ML estimates for real and hypothetical materials (not first-principles results):

At the ML-r²SCAN level, the BaRu3B (100) surface (space group Pm-3m) shows an adsorption energy of CO by r2SCAN of -2.8 eV.
According to ML-RPBE, the Sr6Au5P (112) surface (space group Immm) has an adsorption energy of H by RPBE of -0.2 eV.
According to ML-r²SCAN, the Na3PbTi2(CN2)6 (11-20) surface (space group R3) has an adsorption energy of N by r2SCAN of 1.2 eV.
According to an ML model of the study of adsorption in HSE06 (starting from r2SCAN's structures), the LaSc3O6 (111) surface (space group Ia-3) has an adsorption energy of F by HSE06 of 0.6 eV.
At the ML model of the study of adsorption in HSE06+D4 (starting from r2SCAN+rVV10's structures) level, the (310) facet of pirquitasite (AZTS) (space group I-4) shows an adsorption energy of O by HSE06+D4 of 2.0 eV.
According to ML-RPBE, the AgScZrHfTe6 (001) surface (space group P1) has an adsorption energy of H by RPBE of 1.1 eV.
At the ML-r²SCAN level, the Ta4MoAu (110) surface (space group P4/mmm) shows an adsorption energy of H by r2SCAN of -1.1 eV.
At the ML-r²SCAN level, the CuHf2O4 (100) surface (space group Fd-3m) shows an adsorption energy of F by r2SCAN of -2.6 eV.
At the ML-r²SCAN level, the Mg4RhCu (221) surface (space group P4/nbm) shows an adsorption energy of F by r2SCAN of -2.5 eV.
According to ML-r²SCAN, the SrTh3InPt5 (001) surface (space group P1) has an adsorption energy of F by r2SCAN of -2.4 eV.
At the ML model of the study of adsorption in HSE06+D4 (starting from r2SCAN's structures) level, the (10-1) surface of Cu2Hf3O7 (space group P-1) shows an adsorption energy of H2O by HSE06+D4 of -1.0 eV.
According to ML-RPBE, the VPt2Al3 (10-1) surface (space group P2_1/m) has an adsorption energy of OOH by RPBE of 2.4 eV.
At the ML-r²SCAN level, the (112) surface of CaFe4Co2B2 (space group P42/mcm) shows an adsorption energy of F by r2SCAN of -2.2 eV.
According to ML-RPBE, the Cs4VS5 (100) surface (space group C2/m) has an adsorption energy of H by RPBE of -0.3 eV.
According to an ML model of the study of adsorption in HSE06+D4 (starting from r2SCAN's structures), the HfNiSi (210) surface (space group Pnma) has an adsorption energy of CO by HSE06+D4 of -2.1 eV.
According to ML-BEEF-vdW, on RPBE's structures, the Zr2SbTe4O10 (001) surface (space group I4/mmm) has an adsorption energy of H by BEEF-vdW of 0.0 eV.
At the ML-RPBE level, the Sb3S4 (100) surface (space group Fd-3m) shows an adsorption energy of N by RPBE of 1.2 eV.
At the ML-RPBE level, the La2Cu17 (310) surface (space group Im-3m) shows an adsorption energy of OOH by RPBE of 2.0 eV.
According to ML-RPBE, the La2NbN3 (31-3) surface (space group C2/c) has an adsorption energy of O by RPBE of -2.3 eV.
At the ML-RPBE level, the PtTh3Te2 (100) surface (space group C2/m) shows an adsorption energy of O by RPBE of -2.5 eV.
According to ML-r²SCAN, the La2Ni2Zn15 (10-14) surface (space group R-3m) has an adsorption energy of CO by r2SCAN of -1.7 eV.
According to ML-r²SCAN, the Fe4Au (001) surface (space group Fmmm) has an adsorption energy of CO by r2SCAN of -1.8 eV.
According to an ML model of the study of adsorption in HSE06 (starting from r2SCAN+rVV10's structures), the (110) surface of MgVRuIr (space group F-43m) has an adsorption energy of O by HSE06 of -1.5 eV.
At the ML-RPBE level, the ThTi3N (010) surface (space group Pmn2_1) shows an adsorption energy of O by RPBE of -3.2 eV.